Read every value below as a machine-learned estimate of what the stated method would give, not as a calculation or measurement. Some random noise has been added.

Within the estimated r2SCAN+rVV10 approximation, the work of separation (relaxed separated slabs minus the joined interface, per unit area, with the impurity on its preferred side) for the W(110)/WC-ended W2C(110) interface after the addition of titanium at 0.95 monolayer coverage (remark: this method has passed no lab check, and failed one on pairs that react) takes the value 5.04 J m-2.
For the complex binding energy (neutral pair from neutral constituents, energy cost of separating the pair) for interstitial Mn next to interstitial Ni in α-Al2O3 (R-3c), the estimated HSE value is 0.1 eV.
Checked the estimated HSE binding energy (neutral defects, energy cost of separating the pair) for a defect pair of an Y-for-Si substitution and Sc in an interstitial position (Y(Si)–Scᵢ) in zincblende SiGe (an ordered alloy) and got 2.6 eV.
The estimated HSE data give the pair binding energy for neutral defects (> 0 is attractive) for the F–C complex (F_Si–C_i) in zinc-blende SiGe (F-43m, no. 216, ordered mixed crystal) as about 2.1 eV.
For reference, the estimated HSE binding energy (neutral defects, positive if bound) for a vacancy of Al next to F on O's site in rhombohedral LaAlO3 (R-3c) is about 5.10 eV.
Modelling the interface between AgMg(110) and GaN(10-10) containing 2.0 sulfur atoms per square nanometre (remark: this method failed its lab check) with estimated r2SCAN+rVV10, one finds that the film-substrate work of separation (including relaxation, with the impurity remaining on the surface where it is more stable) is 1.26 J m-2.
